Estimates for ideal, clean interfaces

orthorhombic Ru5Si3(100)/hexagonal Re(0001) junction by ML-r²SCAN+rVV10 => work of separation 5.05 J/m2